Q: What does ML-DFT (r2SCAN) give for Ca1 O6 Te1 Ti1 [No. 149]?
A: The electron band mass is 1.0 m_e.

Task: estimate the ML-DFT (r2SCAN) result for Cu5 Hf4 Ni6 Pt3 [No. 12].
Answer: resistivity ρ at 300 K 22 μΩ cm

Task: estimate the ML model of a dielectric-dependent hybrid + SOC result for Ba0.5Sr0.5ZrO3/PbSnO3 on SrTiO3(001) (remark: this method failed a lab check).
Answer: conduction band discontinuity ΔEc (positive if higher in PbSnO3) -1.5 eV

Q: What does ML-r2SCAN+rVV10 give for a MoSi2(110) contact to ML PtS2?
A: The ideal work of separation (unrelaxed) is 1.3 J/m2.

Q: What does ML-r2SCAN+U give for Ni5 O8 Pt2 Zn1 [No. 65]?
A: The G is 63 GPa.

Q: What does ML-DFT (r2SCAN) give for Sn in Rh at 550 K?
A: The grain boundary segregation free energy is -0.5 eV.

Task: estimate the ML-DFT (r2SCAN) result for a dilute Si dopant in germanium [No. 225].
Answer: solution energy E_sol (elemental solute reference) 0.3 eV

Task: estimate the ML-r2SCAN+rVV10 with HSE06 band edges result for the Cmc21 Bi2GeO5(100)/I4/mmm Sr3Ti2O7(001) heterointerface, lattice match 2.
Answer: valence band discontinuity ΔEv (positive if higher in Bi2GeO5) -0.3 eV

Q: What does ML-DFT (r2SCAN) give for the (201) surface of TaNb2 [Cmmm]?
A: The workfunction is 4.6 eV.

Task: estimate the ML-DFT (r2SCAN) result for Na2ZnSnS4 [I-4].
Answer: electronic part of the relative permittivity (εel) 4.3

Q: What does ML-r2SCAN with HSE06's shift give for GeTeSe glass (atomic ratio Ge:Te:Se = 19:37:44) (remark: a learned potential made the glass; this method failed a lab check)?
A: The estimated Tauc bandgap Eg is 1.0 eV.

Task: estimate the ML-DFT (r2SCAN) result for NaNbO3 [P21/c] (temperature: 300).
Answer: mean κ_lat at 300 K with no phonon–isotope scattering (r2SCAN phonon BTE) 2.2 W m-1 K-1

Q: What does ML-DFT (r2SCAN) give for Ta30.5Ca6.7O22.6N40.2 glass (remark: a learned potential made the glass)?
A: The DC dielectric constant is 24.

Task: estimate the ML-r2SCAN+rVV10 with HSE06 band edges result for the R-3m RbTmS2(0001)/Pnma BaCu2S2(101) heterointerface (remark: 4f levels left out).
Answer: valence band discontinuity ΔEv (positive if higher in RbTmS2) -0.2 eV

Q: What does ML-DFT (r2SCAN) give for a (001)-oriented surface of Ca2 Cu7 Ga3 [No. 10]?
A: The surface energy γ is 1.2 J/m2.

Task: estimate the ML-r2SCAN, quasi-harmonic to first order result for Al7 Cu4 Y3 [No. 12].
Answer: mean linear thermal expansion coefficient at 300 K from r2SCAN 12 ppm/°C

Task: estimate the ML-DFT (r2SCAN) result for Cd3 Cs6 Se12 Si1 Sn2 [No. 2].
Answer: E_form -1.0 eV atom⁻¹

Q: What does ML-r2SCAN+rVV10 give for GaFe2S2 (2L) (remark: this method failed a lab check)?
A: The W_sep is 0.36 J/m2.

Q: What does ML-r2SCAN+rVV10 give for a (001)-oriented surface of As1 Cl9 Cs1 Sn2 Tl1 [No. 140] (from the bulk band edges)?
A: The ionization energy is 6.0 eV.

Task: estimate the ML-r2SCAN+U result for Bi1 K3 Li7 O9 Tl1 [No. 2].
Answer: direction-averaged coefficient of linear thermal expansion (CLTE) at 300 K 20 ppm/°C

Task: estimate the ML-DFT (r2SCAN) result for MgMo2O4 [I-4m2].
Answer: electron band mass 0.8 m_e

Q: What does ML-r2SCAN+rVV10 with HSE06 band edges give for the Fm-3m Cs2SnCl6(110)/Pm-3m BaPdO3(110) heterointerface?
A: The valence band discontinuity ΔEv (positive if higher in Cs2SnCl6) is -1.8 eV.

Q: What does ML-DFT (r2SCAN) give for AsSeS glass (atomic ratio As:Se:S = 36:24:40) (remark: a learned potential made the glass)?
A: The DC dielectric constant is 9.

Task: estimate the ML-DFT (r2SCAN) result for a (110)-oriented surface of Ge2 Hf1 O6 [No. 60].
Answer: surface energy γ 1.4 J/m2

Q: What does ML-r2SCAN with hybrid band edges give for a-Y0.9B0.1O1.5/GaN (remark: a learned potential made the glass; this method failed a lab check)?
A: The ΔEc (Y0.9B0.1O1.5 relative to GaN) is 1.6 eV.

Task: estimate the ML-r2SCAN+rVV10 result for P42/mnm MgF2(110) on P-4m2 CdZnTe2(100) [zincblende (110)], fit 3 (remark: this method failed a lab check).
Answer: ideal work of separation 0.3 J/m2

Q: What does ML-r2SCAN with HSE06's shift give for Hf16Zr9.8Al9.1O65.2 glass (remark: a learned potential made the glass; this method failed a lab check)?
A: The estimated Tauc bandgap Eg is 5.4 eV.

Q: What does ML-hybrid DFT (HSE06) give for LaCuSe3 [P21/c]?
A: The estimated band gap is 1.1 eV.

Q: What does ML-r2SCAN+rVV10 give for Y25.9Nb10.1O64 glass (remark: a learned potential made the glass)?
A: The formation energy is -3.6 eV atom⁻¹.

Q: What does ML-DFT (r2SCAN) give for La5Ni2Cd [I4/mcm]?
A: The estimated band gap is 0.0 eV.

Q: What does ML-hybrid DFT (HSE06) give for a (211)-oriented surface of N4 Si1 Zn4 [No. 137] (from the bulk band edges)?
A: The ionization energy is 5.2 eV.

Q: What does ML-DFT (r2SCAN) give for Bi1 Mo1 O6 Y1 [No. 163] (remark: without LO-TO splitting)?
A: The top zone-centre optical mode is 730 cm-1.